Machine-learning estimates, not calculations

ML-predicted HSE06 run on InGaZnO4 (space group P2/m), Al on In's site next to Li on In's site, an ordered alloy finished: binding energy (positive if they attract) (Al_In(0) + Li_In(-2) → Al_In–Li_In(-2)) = 0.07 eV
ML-HSE06 run on TiO2 (space group I41/amd), migration of interstitial Ni, anatase, charge +1 finished: migration barrier = 0.64 eV